Surrogate-model predictions (not simulated directly).

Calculations on a-Zn₀.₆₉Ga₀.₂₂Sn₀.₀₉O₁.₂ with ML-r2SCAN+rVV10 (remark: a learned potential made the glass) yield a mass density ρm of 5.62 g cm⁻³.
Calculations on a-Y₀.₄₉Si₀.₃₁Al₀.₂O₁.₆₅₅ with ML-r2SCAN+rVV10 (remark: a learned potential made the glass) yield a mass density ρm of 4.03 g cm⁻³.
Calculations on amorphous Sb30Ge19Se51 with ML-r2SCAN+rVV10 (remark: a learned potential made the glass) yield a mass density ρm of 5.08 g cm⁻³.
Calculations on a-Si₀.₅₇Zn₀.₂₃In₀.₁₆Zr₀.₀₄O₁.₆₉ with ML-r2SCAN+rVV10 (remark: a learned potential made the glass) yield a mass density ρm of 3.68 g cm⁻³.
With ML-r2SCAN+rVV10, we obtain for a-Ga₁₉Se₆₈Te₁₃ (remark: a learned potential made the glass) a mass density ρm of 4.69 g cm⁻³.
With ML-r2SCAN+rVV10, we obtain for amorphous Ba37Al32Hf31 oxide (remark: a learned potential made the glass) a mass density ρm of 5.83 g cm⁻³.
With ML-r2SCAN+rVV10, we obtain for a-Al₀.₅Hf₀.₃Si₀.₁Y₀.₁O₁.₇ (remark: a learned potential made the glass) a mass density ρm of 5.52 g cm⁻³.
Calculations on a-Si₀.₆₁Ba₀.₂₂La₀.₁₇O₁.₆₉₅ with ML-r2SCAN+rVV10 (remark: a learned potential made the glass) yield a mass density ρm of 3.97 g cm⁻³.
With ML-r2SCAN+rVV10, we obtain for a-Mg₀.₈W₀.₁₅Sn₀.₀₅O₁.₃₅ (remark: a learned potential made the glass) a mass density ρm of 4.43 g cm⁻³.
Calculations on a-In₀.₅₂La₀.₃₃B₀.₁₅O₁.₅ with ML-r2SCAN+rVV10 (remark: a learned potential made the glass) yield a mass density ρm of 6.20 g cm⁻³.
With ML-r2SCAN+rVV10, we obtain for a-Sr₀.₅₄Al₀.₂₄Si₀.₂₂O₁.₃₄ (remark: a learned potential made the glass) a mass density ρm of 3.79 g cm⁻³.
Calculations on amorphous Ta62Si20Sr18 oxide with ML-r2SCAN+rVV10 (remark: a learned potential made the glass) yield a mass density ρm of 6.22 g cm⁻³.
Calculations on amorphous Fe62B26Ca12 with ML-r²SCAN (remark: a learned potential made the glass) yield a mass density ρm of 5.72 g cm⁻³.
With ML-r²SCAN, we obtain for amorphous Co49B51 (remark: a learned potential made the glass) a mass density ρm of 7.24 g cm⁻³.
Calculations on a-AlHfZrSiOxNy (Al:Hf:Zr:Si = 40:31:15:14, O:N = 81:19) with ML-r2SCAN+rVV10 (remark: a learned potential made the glass) yield a mass density ρm of 5.77 g cm⁻³.
Calculations on amorphous Si78Zr22 oxynitride with 42% N with ML-r2SCAN+rVV10 (remark: a learned potential made the glass) yield a mass density ρm of 3.33 g cm⁻³.
Calculations on B₉Co₈₆Hf₅ metallic glass with ML-r²SCAN (remark: a learned potential made the glass) yield a mass density ρm of 9.26 g cm⁻³.
With ML-r2SCAN+rVV10, we obtain for amorphous Ge33As34Se33 (remark: a learned potential made the glass) a mass density ρm of 4.74 g cm⁻³.
With ML-r2SCAN+rVV10, we obtain for amorphous Zn48Sn28Mg24 oxide (remark: a learned potential made the glass) a mass density ρm of 5.50 g cm⁻³.
Calculations on B₈W₁₇Y₇₅ metallic glass with ML-r²SCAN (remark: a learned potential made the glass) yield a mass density ρm of 5.92 g cm⁻³.
With ML-r2SCAN+rVV10, we obtain for amorphous Ni79P21 oxide (remark: a learned potential made the glass) a mass density ρm of 4.61 g cm⁻³.
With ML-r2SCAN+rVV10, we obtain for amorphous Zn86W8Ga6 oxide (remark: a learned potential made the glass) a mass density ρm of 5.82 g cm⁻³.
Calculations on Co₀.₇B₀.₂Ta₀.₁ metallic glass with ML-r²SCAN (remark: a learned potential made the glass) yield a mass density ρm of 9.86 g cm⁻³.
With ML-r2SCAN+rVV10, we obtain for a-As₆In₁₁S₂₇Se₅₆ (remark: a learned potential made the glass) a mass density ρm of 4.06 g cm⁻³.
With ML-r2SCAN+rVV10, we obtain for amorphous Zn48In41Sn11 oxide (remark: a learned potential made the glass) a mass density ρm of 6.37 g cm⁻³.
With ML-r2SCAN+rVV10, we obtain for a-In₀.₆₃Si₀.₁₈Sn₀.₁Zn₀.₀₉O₁.₅₉₅ (remark: a learned potential made the glass) a mass density ρm of 5.98 g cm⁻³.
With ML-r2SCAN+rVV10, we obtain for amorphous W44Zn28Mg15Si13 oxide (remark: a learned potential made the glass) a mass density ρm of 5.30 g cm⁻³.
Calculations on amorphous Ti35Te50Se15 with ML-r2SCAN+rVV10 (remark: a learned potential made the glass) yield a mass density ρm of 5.12 g cm⁻³.
With ML-r²SCAN, we obtain for a-B₄₅P₈W₄₇ (remark: a learned potential made the glass) a mass density ρm of 13.53 g cm⁻³.
With ML-r2SCAN+rVV10, we obtain for a-HfLaOxNy (Hf:La = 78:22, O:N = 70:30) (remark: a learned potential made the glass) a mass density ρm of 8.92 g cm⁻³.
Calculations on amorphous Ti29Ge27Nb25Te19 oxide with ML-r2SCAN+rVV10 (remark: a learned potential made the glass) yield a mass density ρm of 4.38 g cm⁻³.
Calculations on a-Se₂₈Si₂₉Te₄₃ with ML-r2SCAN+rVV10 (remark: a learned potential made the glass) yield a mass density ρm of 4.06 g cm⁻³.